* SnV2O7 (Ccc2): ML-r²SCAN hole effective mass 5 m₀
* Ni2GePt2 (I41/amd), (112) surface: ML-r²SCAN ΔE_O* (r2SCAN) 0.5 eV
* In4PbO8 (Cmmm): ML-r2SCAN+U+rVV10 enthalpy of formation -1.6 eV atom⁻¹
* tetragonal InGaSb2(112) [zincblende (110)] on a cubic NaBr(100) substrate: ML-r2SCAN+rVV10 with HSE06 band edges barrier height for holes going from InGaSb2 to NaBr 2.8 eV